Values estimated by a neural network for real and hypothetical materials

[ML-r²SCAN] orthorhombic Co6 Ga3 Ir2 Mn4 U5 (Amm2): shear modulus μ = 58 GPa
[ML-r2SCAN with HSE06 band edges] trigonal Ba1 La1 O13 Si3 Y3 (P3̄), Si vacancy (V(Si)) (remark: further charges may be stable): E(0/-1) - E_VBM = 2.44 eV